Estimates, from a fitted model

For each compound: ML-estimated band gap E_g [eV]; ML-estimated shear modulus [GPa]
Rb2ZrBr6 = 3.4, 7.2
CdGa5H18I3O16 = 4.2, 14
CoC2S2N1.3O0.7 (#12) = 2.9, 11
NaTb0.1Dy0.9Pd6O8 = 0.40, 57
Sr2Ga0.5Fe1.5O5 = 2.2, 55
Nb3Te5Cl7 = 1.2, 14
Rb0.8SmTl0.2GeSe4 = 2.0, 14
P0.06W0.94S2 (#194) = 2.1, 40
MgAg2SnS4 = 2.2, 16
Co(BrO3)2 = 3.7, 15
disodium hexabromoplatinate = 1.7, 6.4
CdGa2S3Se = 3.1, 23
Ba0.2Ca0.8F2 = 10.9, 37
Ge4Se15Sn8 = 1.1, 15
K2Tm2H8C6S11 = 3.2, 9
HMgO9P3 (#54) = 8.2, 37